Estimated by a model fitted to DFT

At the ML-estimated r2SCAN+rVV10 level, cubic SnTe (110) on a cubic GaSb (110) substrate shows a work of separation of 0.78 J/m2. At the ML-estimated r2SCAN+rVV10 level, cubic FeNi3 (110) on an orthorhombic PtGe2 (010) substrate shows a work of separation of 3.12 J/m2.